a-SiO2/a-HfO2 interface with La–W oxide interlayer (cation ratio 50:50) | ML-r2SCAN (remark: a learned potential made the glass; this method failed a lab check; the HfO2 is largely crystalline) | threshold shift -0.42 V
a-SiO2/a-HfO2 heterostructure with a ternary oxide interlayer of 50 cation% Eu and 50 cation% Lu at a cation sheet density of 10.9×10¹⁴ cm⁻² | ML-r2SCAN (remark: a learned potential made the glass; this method failed a lab check; the HfO2 is largely crystalline) | threshold shift -0.35 V
a-SiO2/a-HfO2 interface with Sr–Zr oxide interlayer (cation ratio 50:50) | ML-r2SCAN (remark: a learned potential made the glass; this method failed a lab check; the HfO2 is largely crystalline) | threshold shift -0.69 V
a-SiO2/a-HfO2 interface with P–Be oxide interlayer (cation ratio 75:25) | ML-r2SCAN (remark: a learned potential made the glass; this method failed a lab check; the HfO2 is largely crystalline) | threshold shift -0.31 V